Surrogate-model predictions

At the estimated r2SCAN level, vacancy-mediated hydrogen diffusion on the carbon sublattice in silicon carbide in F4̄3m (3C, -1 charge state) shows a migration barrier of 3.2 eV. At the estimated HSE06 level, ruthenium diffusing interstitially in aluminum nitride (neutral) shows a migration barrier of 1.47 eV. According to ML-estimated HSE06, As on Al's site next to Ge on Al's site in α-Al2O3 in R-3c (remark: shallow levels aren't counted) has a (-/3-) CTL above the VBM of 6.32 eV. At the ML-HSE06 level, a pair made of a sulfur atom occupying an oxygen lattice site and a calcium atom occupying a silicon lattice site in α-quartz silica in P3₂21 shows an E_bind (positive means attraction) for Ca_Si⁻ + S_O⁰ ⇌ (Ca_Si-S_O)⁻ of 2.18 eV. According to ML-HSE06, a pair made of the iron interstitial and a lutetium atom occupying a hafnium lattice site in monoclinic hafnium oxide in P2₁/c has an E_bind (positive means attraction) for Lu_Hf⁻ + Feᵢ⁻ ⇌ (Lu_Hf-Feᵢ)²⁻ of 0.03 eV. At the surrogate HSE06 level, Li on B's site next to interstitial Cu in cubic BAs in F-43m (remark: shallow levels aren't counted) shows a (+/0) CTL above the VBM of 0.09 eV. According to surrogate HSE06, a pair made of a strontium atom occupying a zinc lattice site and a nitrogen atom occupying an oxygen lattice site in zinc oxide (remark: shallow levels aren't counted) has a (0/-) CTL above the VBM of 1.79 eV. According to estimated HSE06, a pair made of a tungsten atom occupying a gallium lattice site and an arsenic atom occupying a gallium lattice site in β-gallium oxide in C2/m has an E_bind (positive means attraction) for As_Ga⁺ + W_Ga⁺ ⇌ (As_Ga-W_Ga)²⁺ of -0.12 eV. At the ML-estimated HSE06 level, B on Zr's site next to La on Zr's site in monoclinic ZrO2 in P21/c shows an E_bind (positive means attraction) for B_Zr⁰ + La_Zr⁻ ⇌ (B_Zr-La_Zr)⁻ of 1.14 eV. At the surrogate r2SCAN level, vacancy-mediated strontium diffusion on the silicon sublattice in nickel disilicide in Fm3̄m (fluorite-type) shows a migration barrier of 2.09 eV. According to ML-HSE06, a pair made of a germanium vacancy and a substitutional strontium atom in germanium (remark: shallow levels aren't counted) has a (-/2-) CTL above the VBM of 0.54 eV. At the ML-estimated r2SCAN level, tellurium diffusing interstitially in molybdenum disulfide in P6₃/mmc (bulk 2H, -2 charge state) shows a migration barrier of 1.28 eV. At the ML-predicted HSE06 level, a pair made of interstitial nitrogen and a molybdenum atom occupying a gallium lattice site in gallium nitride shows an E_bind (positive means attraction) for Mo_Ga⁺ + Nᵢ⁰ ⇌ (Mo_Ga-Nᵢ)⁺ of 1.61 eV. According to ML-HSE06, a pair made of a sodium atom occupying a zirconium lattice site and a lanthanum atom occupying a hafnium lattice site in HZO in Pc (long-range-ordered alloy) (remark: shallow levels aren't counted) has a (-/2-) CTL above the VBM of 1.23 eV. At the ML-HSE06 level, a pair made of a silicon atom occupying a titanium lattice site and a fluorine atom occupying an oxygen lattice site in anatase (titanium dioxide) shows an E_bind (positive means attraction) for neutral defects of 0.07 eV. According to ML-r2SCAN, S migration by the interstitial mechanism in AlAs in F-43m (zinc-blende, charge +2) has a migration barrier of 1.25 eV.